Task: estimate the ML-HSE06 result for interstitial Mo in Cu2WMoO8 (P-1) (remark: further charges may be stable).
Answer: transition level above valence band (0/-1) 2.80 eV

Task: estimate the ML-r2SCAN+rVV10 result for BaPtCl2F7 (P4/mmm).
Answer: energy of formation -1.99 eV per atom

Q: What does ML-r²SCAN give for Ba10CO27P6 (P1)?
A: The mean electron mass is 0.71 electron masses.

Q: What does ML-r2SCAN+rVV10 give for the (100) surface of BeSeS (P213)?
A: The ionization potential is 5.74 eV.

Q: What does ML-r²SCAN give for a dilute Si solute in Ru (Fm-3m)?
A: The heat of solution from its element is -0.69 eV.

Q: What does ML-r²SCAN give for ZnSiAsP (Cc) (remark: without LO-TO splitting)?
A: The top optical phonon is 471 cm⁻¹.

Task: estimate the ML-r²SCAN result for Au6Mg2Sb (C2/m).
Answer: plasma frequency 5.55 eV

Q: What does ML-r²SCAN give for Al26Fe7GaLa14Ti4 (P63/mmc)?
A: The plasma frequency is 1.46 eV.

Q: What does ML-r²SCAN give for ZrTaSi2PPd17Se16 (P21/m)?
A: The estimated band gap is 0.00 eV.

Q: What does ML-r2SCAN+rVV10 give for Al2AuCuTe4 (I-4)?
A: The shear modulus is 22.9 GPa.

Task: estimate the ML-r²SCAN result for Co2MgSe4 (Fd-3m).
Answer: mean electron mass 0.73 electron masses

Task: estimate the ML-r²SCAN result for the (01-15) surface of Mo3Mg4 (R-3m).
Answer: surface energy 1.37 J/m²

Q: What does ML-r2SCAN+rVV10 give for Pb (001) deposited on orthorhombic perovskite-structured LaScO3 (010) (remark: this method failed a lab check)?
A: The work of separation is 0.94 J/m².

Q: What does ML-r²SCAN give for an amorphous SiO2/HfO2 gate stack with 75% Dy–25% Sr oxide dipole layer (remark: a learned potential made the glass; this method failed a lab check; the HfO2 is largely crystalline)?
A: The threshold shift is -0.622 V.

Q: What does ML-r2SCAN+rVV10 give for F6Fe2H12N2Si (Pnnm)?
A: The estimated band gap is 1.47 eV.

Task: estimate the ML-r2SCAN+rVV10 with HSE06 band edges result for Rh (111) deposited on ZrO2 (001) (baddeleyite type).
Answer: electron barrier 1.75 eV

Q: What does ML-r²SCAN give for Ba3LaPd4 (P21/m)?
A: The bulk modulus is 36.5 GPa.

Q: What does ML-r2SCAN with HSE06 band edges give for RuAl on Si(110), with segregated As (remark: this method failed a lab check)?
A: The electron barrier is 0.52 eV.

Task: estimate the ML-HSE06 result for Al6Be9Mg4N16Zr (Cmmm).
Answer: electronic permittivity 4.63

Task: estimate the ML-DD-r2SCANH with spin-orbit coupling result for BaCa3In2Sb2Se12 (P21/c).
Answer: estimated band gap 1.70 eV

Task: estimate the ML-r²SCAN result for Ra3V2Po6 (R-3c).
Answer: bulk modulus 24.9 GPa

Q: What does ML-r²SCAN give for ordered Ga1.125Al0.875O3 (R3) (calculated at 300 K)?
A: The isotopically pure lattice thermal conductivity is 10.2 W/(m K).

Task: estimate the ML-HSE06 result for amorphous Ge18S8Sb26Te48 (remark: a learned potential made the glass).
Answer: estimated gap without tail states 1.31 eV

Task: estimate the ML-DD-RSH-CAM result for CNSiY (P3m1).
Answer: estimated band gap 2.62 eV

Task: estimate the ML-HSE06 result for substitutional I on the O site (IO) in B3HoLi6O9 (P21/c) (remark: further charges may be stable; 4f levels left out).
Answer: transition level above valence band (+1/0) 4.77 eV

Task: estimate the ML-HSE06 result for amorphous Si65Y27Ti8 oxynitride with 14% N (remark: a learned potential made the glass).
Answer: estimated gap with tail states 3.93 eV

Q: What does ML-HSE06 with spin–orbit coupling give for the AlxGa1−xAs (x = 0.3125)/GaAs1−xPx (x = 0.5625) interface, pseudomorphic on GaAs(001) (remark: this method failed a lab check)?
A: The electron barrier from the first layer into the second is 0.02 eV.

Task: estimate the ML-DD-RSH-CAM result for Ge vacancy in Sr3GeO (Pm-3m) (remark: further charges may be stable).
Answer: transition level above valence band (+1/0) 0.30 eV

Task: estimate the ML model of the study of a defect (r2SCAN, against HSE06's band edges) result for interstitial Zn in Hg2Ge2AsP3 (C2) (remark: further charges may be stable).
Answer: defect's formation energy in mid-gap, under the growth that favours it 1.84 eV

Task: estimate the ML-r2SCAN with HSE06 band edges result for the Hf2Si/β-Ga2O3 (-201) contact (remark: this method failed a lab check).
Answer: electron barrier -0.27 eV

Task: estimate the ML model of a learned potential result for amorphous Ga24S56Sb20.
Answer: density 3.88 g/cm³

Task: estimate the ML-r2SCAN+rVV10 and HSE06 result for S2ScTl (R-3m).
Answer: static permittivity 26.4